Estimates for ideal, clean interfaces

Crystal & Functional & Remark & W_sep [J m⁻²] \\
\hline
Na(110) [Im-3m] on a NbRu(111) [P4/mmm] substrate & estimated r2SCAN+rVV10 & - & 1.7 \\
ScPd3(110) [Pm-3m] on a Gd2BiO2(101) [I4/mmm] substrate & estimated r2SCAN+rVV10 & - & 1.9 \\
Fd-3m Bi2Ir2O7(100) on I4/mmm In(110) & estimated r2SCAN+rVV10 & - & 2.2 \\
Pm-3m NdHg(110) on P-3m1 Rb2PtC2(10-10) & estimated r2SCAN+rVV10 & this method failed a lab check: work of separation & 0.5 \\
LaCuOS(001) [P4/nmm] on a LaOCl(001) [P4/nmm] substrate & estimated r2SCAN+rVV10 & - & 0.7 \\
Hf3Ge2(110) [P4/mbm] on a MoO3(100) [Pnma] substrate & estimated r2SCAN+rVV10 & this method failed a lab check: work of separation & 3 \\
TaN(10-11) [P-62m] on a Ti3B4(001) [Immm] substrate & estimated r2SCAN+rVV10 & - & 3.5 \\
FeRh(111) [Pm-3m] on a Cr5B3(112) [I4/mcm] substrate & estimated r2SCAN+rVV10 & - & 4.8 \\